compound, symmetry, theory, conduction-band density-of-states effective mass [m_0]
MnCeBr6, P-31c, ML-r2SCAN+U+rVV10, 31
Li3Y2BiS6, "C2/m, No. 12", ML-r2SCAN+rVV10, 1.6
Rb2BeH4, "Pnma, No. 62", ML-r2SCAN meta-GGA, 1.9
SrNiPtO(PO4)2, Pm, ML-r2SCAN+U, 5
GaAl2(PO4)3, "C2, No. 5", ML-r2SCAN meta-GGA, 0.6
Na2TiOS2, "Cmc21, No. 36", ML-r2SCAN meta-GGA, 6
RbPb(CS3)F, "P-6m2, No. 187", ML-r2SCAN meta-GGA, 1.0
Be2I3Cl, "Cm, No. 8", ML-r2SCAN+rVV10, 1.1
cobalt tetraborate, "P21/m, No. 11", ML-r2SCAN+U, 24
KFeSi4O10, "P21212, No. 18", ML-r2SCAN meta-GGA, 29
LaTiSbO6, "P312, No. 149", ML-r2SCAN meta-GGA, 1.5
KMgRhF6, Imma, ML-r2SCAN meta-GGA, 7